Crystal	Symmetry	Case	Theory	Remark	Result
Nb-1212 (Cu2GdNbO8Sr2)	I4/mcm, #140	-	ML-r2SCAN and HSE06	-	static relative permittivity 32.8
a-Ta52Si48	-	-	ML-r2SCAN meta-GGA	a learned potential made the glass	mass density (ρ) 11.36 g/cm3
potassium magnesium fluoride (100)/indium phosphide (100) junction	-	-	ML-r2SCAN+rVV10 with HSE06 band edges	-	band offset VBM(KMgF3) − VBM(InP) -4.63 eV
tungsten diselenide (0001)/Bi2TeO6 (010) junction	-	-	ML-r2SCAN+rVV10	this method failed a lab check	ideal work of separation (W_sep) 0.36 J/m²
Cd solute in Cu at 900 K	-	-	ML-r2SCAN meta-GGA	-	GB segregation free energy -0.49 eV
a-Ba0.7Si0.3O1.062N0.159	-	-	ML-r2SCAN+rVV10	a learned potential made the glass	mass density (ρ) 5.01 g/cm3
a-Ga4Ge41Si8Te26S21	-	-	an ML model of a learned potential	-	mass density (ρ) 4.34 g/cm3
SrLaCu4	Imm2	(011) surface	ML-r2SCAN meta-GGA	-	ΔE_ads(CO) at the r²SCAN level -1.55 eV
Si2Y3(10-10)	R-3, #148	-	ML-r2SCAN meta-GGA	-	surface energy per unit area 1.21 J/m²
ZrPd6Pt	P4/mmm	neutral Zr vacancy, Zr-rich	ML-r2SCAN meta-GGA	-	formation enthalpy 4.90 eV
GeTe4Zr	Cmc21, #36	point defect I_{Te}	ML-HSE06 hybrid DFT	further charges may be stable	transition level ε(+1/0) measured from the VBM 0.73 eV
Mg2SbN3	Cmc21	interstitial H	ML-DD-RSH-CAM	further charges may be stable	transition level ε(+1/0) measured from the VBM 3.26 eV
SrGa2Ge2O8	P21/c	Li on Sr's site, in the growth that favours it most	ML-r2SCAN with HSE06 band edges	further charges may be stable	formation energy (EF = Eg/2) 2.12 eV
AuInTe2	R-3m, #166	-	ML-r2SCAN meta-GGA	-	bulk modulus B0 48.5 GPa
P4/mbm RbAlF4(001) on Pmc21 AlInN2(010) [wurtzite (10-10)]	-	-	ML-r2SCAN+rVV10	this method failed a lab check	ideal work of separation (W_sep) 0.28 J/m²
magnesium orthosilicate (100)/magnesium germanide (110) junction	-	-	ML-r2SCAN+rVV10 with HSE06 band edges	-	band offset VBM(Mg2SiO4) − VBM(Mg2Ge) -4.64 eV